boron carbide [Cm, monoclinic], Al(C), growth conditions most conducive to defect formation by ML-r²SCAN with HSE06 band edges (remark: further charges may be stable) → formation energy with the Fermi level at midgap 2.31 eV
amorphous Fe58Cu5B30C7 alloy by ML-r2SCAN (remark: a learned potential made the glass; the modulus is about 15% above a fully relaxed glass's) → Young's modulus 207 GPa
V3Sn6Mo4O23 [Cmce] by ML-r²SCAN+U → formation enthalpy -2.00 eV per atom
ordered La2Se2.5S0.5 [Immm, orthorhombic], (100) face by ML-r²SCAN+rVV10 → ionization energy 5.41 eV
BaBiAgTe3 [Cmcm, orthorhombic], T = 300 K by ML-r²SCAN+rVV10 → isotope-pure lattice thermal conductivity (LTC) 0.72 W/m-K
Mg4Zr12C3N13 [R-3m, rhombohedral] by ML-r2SCAN → shear modulus 174 GPa
Nb3Rh contact on AlGaN2 (0001) by ML-r2SCAN → interfacial energy 0.76 J m-2
Ge2Te3 [P42/m, tetragonal] by ML-r2SCAN → shear modulus 4.53 GPa
junction between Si1−xGex (x = 0.40625) and Zn0.375Cd0.25Mg0.375S grown on Si(001) by ML-HSE06 + SOC (remark: this method failed a lab check) → VBM of Si0.59375Ge0.40625 relative to Zn0.375Cd0.25Mg0.375S 1.91 eV
CsFeGe2O6 [I41/a] by ML-r2SCAN → hole effective mass 17.7 m_e
Ba7Ca5Mo4N16 [P21] by ML-r2SCAN → average electron effective mass 1.73 m_e
Rb4PbGe2S6 [C2, monoclinic] by ML-r2SCAN → average electron effective mass 0.90 m_e
Sr2Ba2SbAsOF2 [I4mm, tetragonal] by ML-r2SCAN → hole effective mass 0.42 m_e
a-(B2O3)0.704(Y2O3)0.148(SiO2)0.148 by ML-r²SCAN+rVV10 (remark: a learned potential made the glass) → Young's modulus 56 GPa
P63/mmc Ti2AlC (0001) deposited on Fm-3m LaMg3 (100) by ML-r²SCAN+rVV10 (remark: this method failed a lab check) → ideal work of separation 2.57 J m-2
ordered ZnSe0.8S0.2 [I4/mmm, tetragonal] by ML-HSE06 → predicted energy band gap 0.91 eV
ZnSb3O8 [P-421m, tetragonal], (201) face by ML-r²SCAN+rVV10 → γ_surf 0.90 J m-2
a-Ge45Si13Se42 by ML-HSE06 (remark: a learned potential made the glass) → predicted bandgap without tail states 1.74 eV
Ba5Sn2P6 [Pbam, orthorhombic], (100) face by ML-r²SCAN+rVV10 → γ_surf 0.62 J m-2
junction between β-AlInxGa1−xO3 (x = 0.25) and β-(AlxIn1−x)2O3 (x = 0.75) grown on β-Al0.75In0.5Ga0.75O3(−201) by an ML model of a dielectric-dependent hybrid + SOC (remark: this method failed a lab check) → VBM of β-AlIn0.25Ga0.75O3 relative to β-Al1.5In0.5O3 0.07 eV
PrSiP3 [Pna21, orthorhombic] by ML-r2SCAN → shear modulus 43.3 GPa
Sr2ScWAu6 [Fm-3m, cubic], V(Au)^×, Au-rich growth conditions by ML-r2SCAN → formation energy E_f 0.87 eV
Al7Te10 [R32, rhombohedral], T = 300 K by ML-r²SCAN+rVV10 → isotope-pure lattice thermal conductivity (LTC) 1.62 W/m-K
KBi2PO6 [P21/c] by ML-r2SCAN → bulk modulus K 46.6 GPa